At the ML-DFT-r2SCAN level, a neutral S vacancy in Bi8Ga16TeS31 [P1] (S-rich) shows a formation enthalpy of 1.97 eV. At the ML-r2SCAN+rVV10 level, amorphous Te15.3Pb14.5Ti8.4O61.8 (remark: a learned potential made the glass) shows a dens. of 6.35 g/cm³. According to ML-HSE06 + spin-orbit coupling, Hg0.6875Cd0.3125S/In0.8125Al0.1875P on GaAs(001) (remark: this method failed a lab check) has a valence band offset ΔEv (positive if lower in In0.8125Al0.1875P) of -0.18 eV. At the ML-DFT-r2SCAN level, La4RhIr3 [I4/mmm] shows a ħω_p of 3.49 eV. According to ML-DFT (LDA), Zn12Ni4P3Pt2 [P2/m] has a shear modulus of 50 GPa. At the ML-r2SCAN+U level, the (11-28) surface of KCuAsO4 [P-62c] shows a specific surface energy of 0.50 J/m2. At the ML-DFT-r2SCAN level, BaBeH4 [P42/nmc] shows a hole effective mass mp* of 1.10 mₑ. According to ML-DFT-r2SCAN, FeB4 on 3C-SiC(001) has an interfacial energy of 2.13 J/m2. At the ML-DFT-PBEsol level, La5YGe4 [P312] shows an electrical resistivity at 300 K of 217 micro-ohm cm. According to ML-r2SCAN, from the Fermi surface, Ti3Ge [P63/mmc] has a mean intraband plasma frequency of 2.70 eV. At the ML-r2SCAN+rVV10 level, Zr2Al3Se6I8 [R3] shows an average electron effective mass of 8.1 mₑ. At the ML-DFT-r2SCAN level, Hf3Rh5 deposited on ZnSe (110) shows an interfacial energy of 0.87 J/m2. According to ML-r2SCAN+rVV10, amorphous Y88H12 at 3.152 g/cm³ (remark: a learned potential made the glass) has a modulus of elasticity in tension of 89 GPa. At the ML-r2SCAN+rVV10 level, Fm-3m NiSi2(111) on F-43m InP(110) (remark: this method failed a lab check) shows a work of separation of 1.15 J/m2. According to ML-DFT-r2SCAN, Ni4AlSnGe2 [Cmc21] has an E_f of -0.31 eV/atom. According to ML-r2SCAN+U, Y2CoInO6 [C222] (remark: without LO-TO splitting) has a highest-frequency Γ mode without LO–TO splitting of 663 1/cm.